Rough figures, taken from calculations and perturbed at random

Crystal; Symmetry; System; Theory; Remark; Result
diamond cubic Si; -; Bi in place of one Si atom paired with interstitial F; approximate HSE06; -; pair binding energy for a Fermi level at the conduction band's bottom 0.91 eV
wurtzite GaN; -; nearest-neighbour configuration of a single F atom replacing N and substitutional F on the N site; approximate HSE06; -; pair binding energy for a Fermi level at the valence band's top -1.98 eV
anatase TiO2; -; nearest-neighbour configuration of substitutional Y on the Ti site and Y at a site normally held by Ti; approximate HSE06; -; pair binding energy at total charge -2 -0.05 eV
wurtzite ZnO; -; complex of F in place of one O atom and S on the O site; approximate HSE06; -; binding energy for all-neutral constituents -0.36 eV
C; Fd-3m; phosphorus atom occupying a carbon site paired with interstitial hydrogen; approximate HSE06; -; thermodynamic +1/0 level above the valence band 1.39 eV
monoclinic ZrO2; P21/c; Sr_Zr substitutional defect and Mg occupying one Zr site side by side; approximate HSE06; "the host may rearrange around Mg_Zr–Sr_Zr(0); the host may rearrange around Sr_Zr(0)"; charge-neutral pair binding energy 1.22 eV
Y2O3; Ia-3; Ga_Y–V_Y complex with charge -3, bixbyite; approximate r2SCAN; -; long-range migration barrier (in all three dimensions) 2.38 eV
beta-SiC; -; B substituting for C next to an extra, interstitial H atom; approximate HSE06; -; binding energy (positive if they attract) (Fermi level at mid-gap) 1.82 eV
bixbyite In2O3; -; complex of Hf in place of one In atom and substitutional Ti on the In sublattice; approximate HSE06; -; binding energy with pair and constituents neutral -0.08 eV
c-BN; -; S in place of one N atom next to a vacant N site; approximate HSE06; "S_N–v_N(0) can rearrange into a lower defect; S_N–v_N can rearrange into a lower defect"; E(+1/0) − E_VBM 3.13 eV
rhombohedral LaAlO3; R-3c; fluorine atom occupying an oxygen site next to a hydrogen atom at an interstitial site; approximate HSE06; -; fixed-charge binding energy for F_O(+1) + H_i(+1) → F_O–H_i(+2) -0.04 eV
monoclinic HfO2; P21/c; Ba_Hf-Cu_i complex; approximate HSE06; -; ε(+1/0) − E_V 1.31 eV
zinc-blende SiGe; -; B_Ge substitutional defect and a single F interstitial side by side, an ordered alloy; approximate HSE06; "B_Ge–F_i(0) can rearrange into a lower defect; B_Ge–F_i can rearrange into a lower defect"; ε(0/-2) referenced to the valence band edge 0.64 eV
2H-AlN; -; Y substituting for Al and Be on the Al sublattice side by side; approximate HSE06; the host may rearrange around Be_Al–Y_Al(+1); transition level above valence band (+1/0) 0.25 eV
fluorite CaF2; -; substitutional O on the F site immediately neighbouring a vacancy on the F sublattice; approximate HSE06; -; binding energy for all-neutral constituents 4.33 eV
alpha-Al2O3; R-3c; Ca on Al's site next to Zr on Al's site; approximate HSE06; -; complex binding energy, Ca_Al(+1) + Zr_Al(+1) → Ca_Al–Zr_Al(+2) -0.25 eV
alpha-quartz SiO2; P3221; Na interstitial; approximate HSE06; the host may rearrange around Na_i(-1); position of the +1/-1 level above the VBM 6.62 eV
β-Ga2O3; C2/m; C on the O site; approximate HSE06; -; E_C − ε(+4/0) 2.38 eV
Y3Al5O12; -; As interstitial, q = -1, garnet; approximate r2SCAN; "In r2SCAN a form with the displaced host atom further from the guest, or the host further rearranged, lies up to 0.4 eV below the lowest compact form; The lowest form's or the saddle's largest moves, in the smaller cell and then in HSE06, add up to over 0.8 Å, so HSE06's value is less sure"; migration barrier (in all three dimensions) 0.94 eV
α-Ge; -; V_Ge vacancy beside N at a Ge site; approximate HSE06; -; binding energy (attraction positive) for N_Ge(+1) + v_Ge(-1) → N_Ge–v_Ge(0) 1.51 eV
tetragonal GeO2; -; N on O's site next to a vacancy of O; approximate HSE06; N_O–v_O(+4) may not be converged; (+4/+2) level measured from the valence band maximum -0.03 eV
Hf0.5Zr0.5O2 in hafnia's polar orthorhombic form, with Hf and Zr in alternate (001) planes; -; complex of C at an O site and substitutional Y on the Hf sublattice; approximate HSE06; -; transition level above valence band (-2/-3) 3.86 eV
CdTe; F-43m; Br in interstitial configuration, q = +1, zinc-blende; approximate r2SCAN; -; energy barrier for diffusion (excluding formation) (in all three dimensions) 0.12 eV
zinc-blende GaAs; -; single Cu atom replacing Ga immediately neighbouring In substituting for Ga; approximate HSE06; -; E(-1/-2) − E_VBM 0.94 eV
bromellite (BeO); -; vacancy left by a missing Be atom directly beside the F-on-O substitution; approximate HSE06; -; ε(+1/0) measured down from the conduction band edge 8.79 eV